At the ML-r2SCAN+rVV10 with HSE06 band edges level, Br replacing Se (Br_{Se}) in GeAsSe in Pnna (defect formation energy minimized over growth conditions) (remark: further charges may be stable) shows a ΔHf (EF = E_VBM + Eg/2) of 1.1 eV.
According to ML-r2SCAN+rVV10 with HSE06 band edges, N replacing S (N_{S}) in cadmium(II) sulfide in P6₃mc (defect formation energy minimized over growth conditions) (remark: further charges may be stable) has a ΔHf (EF = E_VBM + Eg/2) of 3.0 eV.
At the ML-r2SCAN with HSE06 band edges level, S on F's site in K2SnCl2F4 in I4/mmm (in the growth that favours it most) (remark: further charges may be stable) shows a ΔHf (EF = E_VBM + Eg/2) of 2.0 eV.
At the ML-r2SCAN with HSE06 band edges level, N replacing O (N_{O}) in beryllia in P6₃mc (defect formation energy minimized over growth conditions) (remark: further charges may be stable) shows a ΔHf (EF = E_VBM + Eg/2) of 0.5 eV.
At the ML model of the study of a defect (r2SCAN, against HSE06's band edges) level, interstitial K in TiSn3O8 in Immm (remark: further charges may be stable) shows a defect formation energy (DFE) with EF at the center of the band gap, under defect-favoring growth conditions of 5.3 eV.
At the ML model of the study of a defect (r2SCAN+rVV10, against HSE06's band edges) level, Bi replacing S (Bi_{S}) in Ag₂S₃ in Fdd2 (remark: further charges may be stable) shows a defect formation energy (DFE) with EF at the center of the band gap, under defect-favoring growth conditions of 0.6 eV.
At the ML model of the study of a defect (r2SCAN, against HSE06's band edges) level, an interstitial Sb atom (Sbᵢ) in In₂Cu₂SeS₃ in C2 (remark: further charges may be stable) shows a defect formation energy (DFE) with EF at the center of the band gap, under defect-favoring growth conditions of 2.7 eV.
At the ML-r2SCAN+rVV10 with HSE06 band edges level, antisite P on the Be sublattice (P_{Be}) in CdBeSi₂P₄ in I4̄ (defect formation energy minimized over growth conditions) (remark: further charges may be stable) shows a ΔHf (EF = E_VBM + Eg/2) of 1.8 eV.